Estimates for ideal, clean interfaces

* P63mc MoN(10-10) on Pm-3m Pd3Sn(100): ML-predicted r2SCAN+rVV10 work of separation W_sep 3.31 J/m2
* trigonal GaPO4(10-10) deposited on rhombohedral Fe2O3(01-12): ML-predicted r2SCAN+rVV10 work of separation W_sep 0.81 J/m2